Ga2Cr5La2Ge3 (space group #12) was studied in ML-DFT (PBEsol), where its room-temperature resistivity equals 180 micro-ohm cm.

MoTa (space group #227) was studied in ML-DFT (r2SCAN), where its room-temperature resistivity equals 6.5 micro-ohm cm.

Within ML-DFT (PBEsol), CoIn (space group Pm-3m) is found to have a room-temperature resistivity of 9.8 micro-ohm cm.

Within ML-DFT (r2SCAN), NiBaGe (space group #62) is found to have a room-temperature resistivity of 128 micro-ohm cm.

Within ML-DFT (r2SCAN), Ir3Sn2Zr3C2 (space group #10) is found to have a room-temperature resistivity of 42.0 micro-ohm cm.

Within ML-DFT (r2SCAN), Ir2Ag3Pt3 (space group P63/mmc) is found to have a room-temperature resistivity of 15.1 micro-ohm cm.

Within ML-DFT (PBEsol), Ir3Hf5 (space group #62) is found to have a room-temperature resistivity of 149 micro-ohm cm.

Within ML-PBEsol with spin–orbit coupling, Th3P4-type La3Se4 is found to have a room-temperature resistivity of 281 micro-ohm cm.

ScPd5Si (space group #123) was studied in ML-PBEsol with spin–orbit coupling, where its room-temperature resistivity equals 10.4 micro-ohm cm.

Pt7Ni (space group #191) was studied in ML-DFT (r2SCAN), where its room-temperature resistivity equals 13.9 micro-ohm cm.

ThSi (space group #63) was studied in ML-DFT (r2SCAN), where its room-temperature resistivity equals 36.6 micro-ohm cm.

Within ML-DFT (PBEsol), Ga2Ca2NaN2F (space group #139) is found to have a room-temperature resistivity of 16.2 micro-ohm cm.

Sn2ScY2 (space group #127) was studied in ML-DFT (r2SCAN), where its room-temperature resistivity equals 71 micro-ohm cm.

Pt2YbB (space group #180) was studied in ML-DFT (r2SCAN), where its room-temperature resistivity equals 55 micro-ohm cm.

Within ML-DFT (r2SCAN), MgZr4N5 (space group Pm-3n) is found to have a room-temperature resistivity of 19.0 micro-ohm cm.

Within ML-PBEsol with spin–orbit coupling, Pt5ZnBi (space group Cmcm) is found to have a room-temperature resistivity of 36.6 micro-ohm cm.

Within ML-DFT (PBEsol), Hf2Zr4Sc3S12 (space group C2/m) is found to have a room-temperature resistivity of 64 micro-ohm cm.

Within ML-DFT (r2SCAN), ErNi4Cd (space group F-43m) is found to have a room-temperature resistivity of 12.5 micro-ohm cm.

Ag2FeLa6 (space group #14) was studied in ML-DFT (r2SCAN), where its room-temperature resistivity equals 274 micro-ohm cm.

AgPt5Sb (space group #4) was studied in ML-DFT (r2SCAN), where its room-temperature resistivity equals 26.1 micro-ohm cm.

Within ML-DFT (PBEsol), Pd2Cu10In5La3 (space group #107) is found to have a room-temperature resistivity of 34.0 micro-ohm cm.

AgMo3 (space group #223) was studied in ML-DFT (r2SCAN), where its room-temperature resistivity equals 37.6 micro-ohm cm.

Within ML-DFT (r2SCAN), RhV6Hf (space group #6) is found to have a room-temperature resistivity of 50 micro-ohm cm.

Ga3Pd12Nb (space group #123) was studied in ML-DFT (r2SCAN), where its room-temperature resistivity equals 38.2 micro-ohm cm.

Ge3WN4 (space group #1) was studied in ML-DFT (r2SCAN), where its room-temperature resistivity equals 37.5 micro-ohm cm.

Within ML-DFT (r2SCAN), ScAsSe (space group #139) is found to have a room-temperature resistivity of 25.4 micro-ohm cm.

Within ML-PBEsol with spin–orbit coupling, BeRu2Ti (space group #225) is found to have a room-temperature resistivity of 20.2 micro-ohm cm.

Pd5Mn3 (space group #123) was studied in ML-DFT (r2SCAN), where its room-temperature resistivity equals 9.5 micro-ohm cm.

SrGe24Pd8Se (space group Im-3) was studied in ML-PBEsol with spin–orbit coupling, where its room-temperature resistivity equals 91 micro-ohm cm.

Sc2GaTe (space group C2/m) was studied in ML-PBEsol with spin–orbit coupling, where its room-temperature resistivity equals 49 micro-ohm cm.

Ti2Cu4O (space group #129) was studied in ML-DFT (PBEsol), where its room-temperature resistivity equals 30.2 micro-ohm cm.

Within ML-DFT (r2SCAN), Ti6Se5N (space group #1) is found to have a room-temperature resistivity of 136 micro-ohm cm.